Formula & Symmetry & Theory & Remark & Result \\
\hline
InHf₂C & No. 47 & ML-r2SCAN meta-GGA & - & intrinsic resistivity at 300 K 15.3 uOhm cm \\
VP₄/GaN(0001) interface & - & ML-r²SCAN with HSE06 band edges & this method failed a lab check & n-type SBH 0.63 eV \\
ScMnO3 & R3 & ML-r²SCAN+U & - & estimated band gap 0.96 eV \\
MgPd6Al & P4/mmm & ML-r2SCAN meta-GGA & - & E_form -0.53 eV per atom \\